Properties predicted by machine learning for real and hypothetical materials

Au3SiGa (P-1)
functional: ML-r²SCAN
resistivity–mean free path product along the worst axis: 23.9 ×10⁻¹⁶ Ω m²

Sr₃Ni₃As₂P (P6₃/mmc)
functional: ML-r²SCAN
resistivity–mean free path product along the worst axis: 187 ×10⁻¹⁶ Ω m²

Ac₃Ni₂As₃ (P4₁2₁2)
functional: ML-r²SCAN
resistivity–mean free path product along the worst axis: 135 ×10⁻¹⁶ Ω m²

MgRu₄Au₆ (I4̄2m)
functional: ML-r²SCAN
resistivity–mean free path product along the worst axis: 40.1 ×10⁻¹⁶ Ω m²

Y₂AlSi₃ (P6/mmm)
functional: ML-r²SCAN
resistivity–mean free path product along the worst axis: 18.1 ×10⁻¹⁶ Ω m²

ordered Ba₀.₄Sr₀.₆ (R3̄m)
functional: ML-r²SCAN
resistivity–mean free path product along the worst axis: 116 ×10⁻¹⁶ Ω m²

BaCaAu₂In (I4̄m2)
functional: ML-r²SCAN
resistivity–mean free path product along the worst axis: 22.8 ×10⁻¹⁶ Ω m²

V₇Pd (I4/mmm)
functional: ML-r²SCAN
resistivity–mean free path product along the worst axis: 13.1 ×10⁻¹⁶ Ω m²

TiPd₃Zn₄ (P4/mmm)
functional: ML-r²SCAN
resistivity–mean free path product along the worst axis: 25.9 ×10⁻¹⁶ Ω m²

Cr₂RhC (R3m)
functional: ML-r²SCAN
resistivity–mean free path product along the worst axis: 20.0 ×10⁻¹⁶ Ω m²

WRh6Zn5 (Cmmm)
functional: ML-r²SCAN
resistivity–mean free path product along the worst axis: 22.3 ×10⁻¹⁶ Ω m²

La₉S₄Ag₅ (Cmmm)
functional: ML-r²SCAN
resistivity–mean free path product along the worst axis: 50.2 ×10⁻¹⁶ Ω m²